Output of a DFT surrogate for real and hypothetical materials (not first-principles results).

ML-r2SCAN+rVV10 run on trigonal NaRb3K2Sb2 (P3m1) finished: energy offset between the first and second valence bands = 0.003 eV
ML-r2SCAN+rVV10 run on orthorhombic K6Zr3Pb3S8O4 (Pba2) finished: energy offset between the first and second valence bands = 0.046 eV
ML-r2SCAN+rVV10 run on monoclinic RbK3Au2Bi2 (Pm) finished: energy offset between the first and second valence bands = 0.428 eV
ML-r2SCAN+rVV10 run on monoclinic C12H8MnN10 (C2/m) finished: energy offset between the first and second valence bands = 0.048 eV
ML-r2SCAN+rVV10 run on tetragonal KTlSe2 (P4/mbm) finished: energy offset between the first and second valence bands = 0.003 eV
ML-r²SCAN run on tetragonal KCd2AcF8 (I-4m2) finished: energy offset between the first and second valence bands = 0.005 eV
ML-r²SCAN run on hexagonal HPtGaS4 (P6_3) finished: energy offset between the first and second valence bands = 0.007 eV
ML-r2SCAN+rVV10 run on hexagonal NaCaSnON (P6_3mc) finished: energy offset between the first and second valence bands = 0.238 eV
ML-r2SCAN+rVV10 run on monoclinic C8H16I2O2Ge (C2/c) finished: energy offset between the first and second valence bands = 0.006 eV
ML-r2SCAN+rVV10 run on monoclinic Cs7ZnS12 (C2) finished: energy offset between the first and second valence bands = 0.033 eV
ML-r²SCAN run on tetragonal SrZnPF (P4/nmm) finished: energy offset between the first and second valence bands = 0.000 eV
ML-r²SCAN run on hexagonal YSCl (P6_3/mmc) finished: energy offset between the first and second valence bands = 0.035 eV
ML-r²SCAN run on orthorhombic Dy2MgS4 (Cmc2_1) finished: energy offset between the first and second valence bands = 0.122 eV
ML-r²SCAN run on triclinic Cr4InGe2AuS11 (P1) finished: energy offset between the first and second valence bands = 0.172 eV
ML-r2SCAN+rVV10 run on monoclinic ScTl2HgAt4Br2 (P2_1) finished: energy offset between the first and second valence bands = 0.290 eV
ML-r²SCAN run on monoclinic K3GdF6 (P2_1/c) finished: energy offset between the first and second valence bands = 0.000 eV
ML-r²SCAN run on RbZn4As3 (P4/mmm) finished: energy offset between the first and second valence bands = 0.000 eV
ML-r2SCAN+rVV10 run on monoclinic PtPuS4 (P2/m) finished: energy offset between the first and second valence bands = 0.226 eV
ML-r2SCAN+rVV10 run on triclinic C11H18N4O5SZn (P-1) finished: energy offset between the first and second valence bands = 0.045 eV
ML-r2SCAN+rVV10 run on tetragonal La3Mg2Mn3H4Cl16 (P4_1) finished: energy offset between the first and second valence bands = 0.000 eV
ML-r²SCAN run on orthorhombic RbDyMo2O8 (Pbcn) finished: energy offset between the first and second valence bands = 0.000 eV
ML-r²SCAN run on triclinic Ba4LuYGa2O10 (P-1) finished: energy offset between the first and second valence bands = 0.001 eV
ML-r2SCAN+rVV10 run on monoclinic LiHgInTe3 (Cm) finished: energy offset between the first and second valence bands = 0.055 eV
ML-r²SCAN run on monoclinic Sn5Ir4HfO15 (Cm) finished: energy offset between the first and second valence bands = 0.248 eV